Estimates, from a fitted model

Columns: ML-estimated band-gap energy [eV]; ML-estimated atomic volume Ω [Å³]; ML-estimated total thermal conductivity [W/(cm K)]; ML-estimated enthalpy of formation from the elements [eV/atom]; ML-estimated rigidity [GPa]
Nd₆ZrTe₃Se₂O₂₄ = 4.05, 14.02, 0.0177, -2.61, 48
K₂Zn₂Te₃ = 2.45, 32.7, 0.0102, -0.87, 12
Sb₀.₆₆Bi₀.₃₄SI = 1.70, 29.6, 0.0071, -0.35, 12
Li2ZnSn2S6 = 2.91, 22.3, 0.0196, -0.88, 19
Ce₀.₉₈Zn₀.₀₂FePO = 0.33, 15.83, 0.0393, -2.10, 55
WSe₁.₅Te₀.₅ = 1.43, 21.6, 0.146, -0.49, 35
Na₂Dy₄Cu₄Se₉ = 1.61, 22.4, 0.0108, -1.40, 26
CdAl₄As₂.₈Sb₁.₂S = 1.67, 24.5, 0.0461, -0.55, 32
Sr₂Ba₃Nb₄O₁₅ = 3.77, 14.23, 0.0122, -3.20, 60
MgEu₂HgSe₄ = 1.78, 26.9, 0.0098, -1.59, 20
Ca₂EuSe₆Sb = 0.92, 26.6, 0.0075, -1.43, 20
Cs0.8Rb0.2NiBr3 = 2.52, 30.4, 0.0063, -1.27, 7.6
PrMoIO₄ = 2.27, 18.65, 0.0215, -2.48, 24
RbBaMnF5 = 5.89, 17.11, 0.0132, -3.41, 23
NaYTe₂ = 2.29, 31.4, 0.0198, -1.52, 19
Al2Cu0.81Zn0.19O4 = 2.90, 9.41, 0.075, -2.78, 90
ErGa₉Mn₃S₁₈ = 2.96, 21.7, 0.0193, -1.06, 24
Ca₂SrAs₂ = 1.88, 30.2, 0.0342, -1.33, 24
Mg₀.₉₇Ni₀.₀₃O = 6.24, 9.25, 0.275, -3.05, 130
Lu₂GeO₅ = 5.49, 13.45, 0.0423, -3.23, 57
VMg2N3 (space group P63mc) = 2.54, 11.89, 0.106, -1.06, 61
La₃FeYSe₇ = 0.90, 25.3, 0.0085, -1.90, 26
NiC₂(SeN)₂ = 2.23, 17.76, 0.052, 0.26, 14
YbPS = 0.87, 19.21, 0.0282, -1.59, 48